Neural-network predictions for possibly hypothetical materials (not simulated directly):

* Mn5Zn4Al4 (Cm): ML-DFT-r2SCAN wavelength (dip in reflectance) 492 nm
* orthorhombic As₂SrV (Fmm2): ML-DFT-r2SCAN wavelength (dip in reflectance) 511 nm
* tetragonal GeInPt₂Sr (I4̄m2): ML-DFT-r2SCAN wavelength (dip in reflectance) 438 nm
* monoclinic MnMo₂Ru (Cm): ML-DFT-r2SCAN wavelength (dip in reflectance) 474 nm
* tetragonal Co₄HfZn₅ (P4/mmm): ML-DFT-r2SCAN wavelength (dip in reflectance) 446 nm
* ThTiRu2C (P4/mmm): ML-DFT-r2SCAN wavelength (dip in reflectance) 563 nm
* orthorhombic Au₂GaY (Cmcm): ML-DFT-r2SCAN wavelength (dip in reflectance) 557 nm
* trigonal ordered Hf₀.₂₅Zr₀.₇₅Sb (P3m1): ML-DFT-r2SCAN wavelength (dip in reflectance) 468 nm
* tetragonal SnYZn₆ (P4/mmm): ML-DFT-r2SCAN wavelength (dip in reflectance) 526 nm
* hexagonal AlIrLa (P6̄2m): ML-DFT-r2SCAN wavelength (dip in reflectance) 540 nm
* tetragonal Ir₄Mg₂Ru₃Sn (P4̄m2): ML-DFT-r2SCAN wavelength (dip in reflectance) 564 nm
* orthorhombic LiSbTe (Imm2): ML-DFT-r2SCAN wavelength (dip in reflectance) 472 nm